1. Gd2Te4O11 (space group C2/c): ML-r²SCAN formation enthalpy -1.96 eV/atom
2. GaCrO3 (space group Pnma): ML-r2SCAN+U and HSE06 static εr 14.5